These calculated values have been blurred a little, so none is exact

Task: estimate the approximate HSE06 result for Ge on Si's site next to a vacancy of Si in alpha-quartz SiO2 (P3221) (remark: Ge_Si–v_Si(-1) may not be converged; Ge_Si–v_Si can rearrange into a lower defect).
Answer: ε(0/-1) above the valence band maximum 3.14 eV

Q: What does approximate HSE06 give for C on Al's site next to a vacancy of O in α-Al2O3 (R-3c) (remark: C_Al–v_O(-1) can rearrange into a lower defect; C_Al–v_O can rearrange into a lower defect)?
A: The binding energy of the -1 complex is 2.46 eV.

Q: What does approximate HSE06 give for a nearest-neighbor pair of substitutional N on the O sublattice and Al at a Ge site in rutile GeO2 (remark: Al_Ge–N_O(+4) may not be converged; Al_Ge–N_O(+3) has rearranged away from the named sites)?
A: The transition level below conduction band (+4/+3) is 3.63 eV.

Q: What does approximate HSE06 give for an extra, interstitial H atom in β-Si3N4?
A: The ε(+1/-1) − E_V is 3.14 eV.

Task: estimate the approximate HSE06 result for interstitial H next to Mg substituting for Zr in baddeleyite (ZrO2) (remark: the host may rearrange around Mg_Zr–H_i(+1)).
Answer: defect-pair binding energy for Mg_Zr(0) + H_i(+1) → Mg_Zr–H_i(+1) 0.2 eV

Q: What does approximate HSE06 give for the Ti_Hf substitutional defect with the Zr-on-Hf substitution as its nearest neighbour in monoclinic HfO2?
A: The pair binding energy (Ti_Hf(-1) + Zr_Hf(0) → Ti_Hf–Zr_Hf(-1)) is -0.17 eV.

Q: What does approximate HSE06 give for the 1NN complex of an extra Be atom between lattice sites with a single B atom replacing Ga in wurtzite GaN?
A: The +2/0 level relative to the VBM is 3.28 eV.

Task: estimate the approximate HSE06 result for tin at a gallium site next to interstitial hydrogen in zinc-blende GaAs.
Answer: association energy for Sn_Ga(+1) + H_i(-1) → Sn_Ga–H_i(0) 0.66 eV

Q: What does approximate HSE06 give for In on Si's site next to Sb on Si's site in silicon?
A: The binding energy (positive if they attract) (Fermi level at the conduction band's bottom) is 0.68 eV.

Task: estimate the approximate HSE06 result for Hf on La's site next to Hf on La's site in hexagonal La2O3.
Answer: binding energy evaluated at mid-gap 0.36 eV

Q: What does approximate HSE06 give for a complex of the Mg_Si substitutional defect and the O_i defect at nearest-neighbour separation in 4H-SiC (P63mc)?
A: The binding energy for Mg_Si(-1) + O_i(0) → Mg_Si–O_i(-1) is 1.21 eV.

Task: estimate the approximate r2SCAN result for interstitially diffusing Ta, q = +2 in AlN (P63mc) (wurtzite, unpaired electrons: 1).
Answer: migration barrier (within the (0 0 1) plane) 1.61 eV

Task: estimate the approximate r2SCAN result for Ti_int [0] in C (diamond-cubic).
Answer: migration enthalpy (in all three dimensions) 1.78 eV

Task: estimate the approximate HSE06 result for interstitial O carrying total charge 0 in Ge (Fd-3m) (diamond-cubic) (remark: At the highest saddle the closed shell isn't the lowest electronic state).
Answer: activation energy for migration (in all three dimensions) 2.35 eV

Q: What does approximate HSE06 give for a germanium atom occupying a gallium site next to an O_i interstitial in β-Ga2O3?
A: The energy gain upon Ge_Ga(+1) + O_i(0) → Ge_Ga–O_i(+1) is -0.29 eV.

Task: estimate the approximate HSE06 result for the C_B-Si_B complex in zinc-blende BN.
Answer: ε(+2/0) − E_V 4.19 eV